Machine-learning estimates, not calculations

| Crystal | Functional | Remark | W_sep [J/m^2] |
|---|---|---|---|
| Cu3Au(110) (Pm-3m)/Sr2SnS4(100) (Ama2) stack | estimated r2SCAN+rVV10 | this method failed a lab check: work of separation | 1.1 |